However they are worded, all statements below give machine-learned estimates of the named method's results, not calculations or measurements. Some random noise has been added.

The surrogate r2SCAN+rVV10 functional places the interfacial work of separation for the Au(111)/CeO2(110) (fluorite structure) boundary decorated with H at a dose of 7.2e14 cm^-2 (remark: this method failed a lab check: a work of adhesion's change between two substrates) at 0.8 J/m2.
Within surrogate r2SCAN, the relaxed work of separation for the Ir(001)/RuB2(110) (ruthenium diboride structure) junction incorporating 9.1 atoms/nm² of O (remark: not checked against measurements) comes to about 0.8 J/m2.
This section concerns TiC(110) (rock salt structure) covered first with F at an areal density of 3.2 nm^-2 and then with W(110) (remark: this method has passed no lab check, and failed one on pairs that react), whose relaxed film-substrate work of separation in surrogate r2SCAN+rVV10 is 3.2 J/m².
Density functional theory with surrogate r2SCAN puts the work of separation for In(101) on MoSi-ended A15-type Mo3Si(001) with 9.3e14 atoms/cm² of Zr between them (remark: not checked against measurements) at 2.2 J/m².
